Estimates, from a fitted model

Columns: ML-estimated formation enthalpy [eV per atom]; ML-estimated shear modulus G [GPa]; ML-estimated modulus of compression [GPa]; ML-estimated highest phonon frequency [cm⁻¹]
Zr2Sb3 (zirconium antimonide): -0.79 50.1 92 217
TlCl3 (thallium chloride): -0.82 6.1 12.9 330
Li4PdNCl5: -1.37 11.4 22.9 854
KCu2O2 (potassium copper oxide): -1.07 20.7 56 619
FeAg intermetallic: 0.25 42.1 113 226
Y3C6N11: -0.64 32.4 70 2300
Ga2FeBr8: -0.96 7.1 12.7 299
Nb3Zn9InAg3 intermetallic: -0.15 54 111 269
TaVS5 (tantalum vanadium sulfide): -0.89 21.1 28.6 513
NbBr4F: -1.38 7.4 11.1 528
ErCr2: 0.05 38.7 93 286
Na2NiF4: -2.70 32.0 59 511
EuTl2Cd2OF7: -2.58 22.8 62 551
Mg9Mo3P10 (magnesium molybdenum phosphide): -0.64 44.7 79 444
Pb9I2O8F16: -1.76 14.9 39.8 705
H3BrO4: -0.42 10.6 16.5 2456
Ni2Ge (nickel germanide): -0.31 49.1 178 288
TbFeS3: -1.46 38.2 82 361
Si2Bi7I3O13: -1.61 28.3 52 900
MgLa2HgS5 (magnesium lanthanum mercury sulfide): -1.81 29.4 63 375
AlO (aluminum oxide): -2.82 66 127 710
Ga2Ta: -0.21 75 130 273
Ga2Fe3Sb3O12: -1.74 60 131 781
Zr3Pt intermetallic: -0.68 41.3 133 224